Neural-network predictions for materials that may not exist (not first-principles results):

formula	space group	theory	remark	result
YINiRh	P4mm	ML-r2SCAN	-	Fermi-surface rms average of vF 3.21 ×10⁵ m/s
hexagonal Sc10Sb3Te3	#189	ML-r2SCAN	-	density of states at the Fermi level with spin-orbit coupling 0.533 per eV per atom
rhombohedral Tm5Lu3O12	#148	ML-HSE06	4f levels left out	predicted minimum direct energy gap 5.50 eV
LaBO3(101) deposited on FeGa3(001)	-	ML-r2SCAN+rVV10 with HSE06 band edges	-	conduction band offset of LaBO3 with respect to FeGa3 2.30 eV
rhombohedral Sr2Mg2CrH8	#166	ML-r2SCAN+rVV10	-	largest atomic magnetic moment 2.10 μB
orthorhombic PdZn3	#25	ML-r2SCAN	-	R(450 nm) 51.6 %
rhombohedral Ba2Ca6Zn3Ir3	#166	ML-r2SCAN	-	elastic modulus 32.9 GPa
TiMoC	P-62m	ML-r2SCAN	-	logarithmic derivative of the magnetic moment with respect to volume 5.17